None of the values below was calculated or measured; each is a machine-learned estimate of what the named method would yield. Some random noise has been added.

Modelling a lanthanum–nitrogen defect pair (La<sub>Y</sub>–N<sub>i</sub>) in cubic yttrium oxide (#206) with estimated HSE06, one finds that the complex binding energy for neutral defects (isolated defects minus complex) is 0.75 eV.
Next is the V3Pt (relaxed from COD 1538794)/Si(111) heterointerface hosting an interstitial Au atom (remark: an idealized interface), where estimated r2SCAN puts the segregation energy at -2.0 eV.
[estimated r2SCAN] The interface segregation energy (lowest-energy interface site minus semiconductor bulk site) for one Nb atom in an interstitial position at the boundary between SiGe(110) and a film of Co (remark: an idealized interface) is -1.9 eV.
What does estimated HSE06 give for the binding energy of the complex for neutral pair from neutral constituents (positive means attraction) of F_C–Ni_i in C (carbon) (Fd-3m)? 7.1 eV.
Modelling Sn on Si's site next to Sn on Si's site in zinc-blende SiGe (F-43m, an ordered alloy) with estimated HSE06, one finds that the binding energy (positive if they attract) (between neutral defects) is 0.5 eV.
Estimated E_bind (positive means attraction) for neutral pair from neutral constituents for Si on As's site next to interstitial S in zinc-blende GaAs (F-43m) (estimated HSE06): about 0.70 eV.
The estimated HSE06 result for the pair binding energy (positive if bound) for neutral pair from neutral constituents of the Cr_i-As_O associate in ceria (CeO2) is 2.3 eV.
The estimated HSE06 functional places the E_bind (neutral pair from neutral constituents, > 0 is attractive) for Na on Ti's site next to S on O's site in anatase TiO2 (I41/amd) at about 1.2 eV.
Going by estimated HSE06, the binding energy of the complex (neutral defects, energy cost of separating the pair) for fluorine at an interstitial site paired with fluorine incorporated on the oxygen sublattice in magnesium oxide MgO should be 5.97 eV.
Here the interfacial work of separation (both surfaces relaxed, impurity retained by the one that binds it more strongly) for the interface between Ir(001) and IrO2(110) (rutile structure) containing S at a dose of 3.8e14 cm^-2 (remark: not checked against measurements) is given by estimated r2SCAN as about 1.0 J m⁻².
The pairing energy (neutral defects, > 0 is attractive) obtained with estimated HSE06 for the Te-Au pair (Te_O–Au_i) in rutile titania (P4_2/mnm) is -0.64 eV.
The value we adopt for the estimated r2SCAN bulk-to-interface segregation energy of substitutional Al on the Si site in the interfacial region of Ta0.6Si0.4O2.3/Si(100) (remark: an idealized interface; a learned potential made the glass) is about -1.0 eV.
Estimated HSE06 predicts the binding energy for neutral pair from neutral constituents (positive if bound) for Ga on Si's site next to Ni on Si's site in Si2N2O (Cmc21) to be 1.33 eV.
Estimated HSE06 | the platinum-lithium pair (Pt_Si–Li_i) in Si | binding energy for neutral pair from neutral constituents (energy released on pairing) | 1.3 eV
With exchange and correlation described by estimated HSE06, the pair binding energy for neutral defects (> 0 is attractive) for Bi on As's site next to Si on As's site in zinc-blende AlAs (F-43m) is 0.1 eV.
Question: For AgMg(110) on MoB2(10-14) (rhombohedral MoB2 structure) with a sheet density of 4.3e14 O atoms per cm² between them (remark: this method has passed no lab check, and failed one on pairs that react), what is the relaxed film-substrate work of separation in estimated r²SCAN+rVV10? Answer: 1.9 J m⁻².
